# Output of a DFT surrogate for known or invented materials

As4W5 (space group I4/m, #87) | ML-r²SCAN | min. plasma freq. 2.61 eV
film of Au(001) on LaPO4(001) (monazite type) | ML-r2SCAN+rVV10 (remark: this method failed a lab check) | equilibrium wetting angle θeq 125 degrees
Al3Ca4Pd2 (space group C2/m, #12) | ML-r²SCAN | reflectivity at 633 nm 66.8 %
Li3Ga2BTe2S4 (space group I-42d) | ML-r²SCAN | 11 component of the elastic stiffness tensor in Voigt notation 77 GPa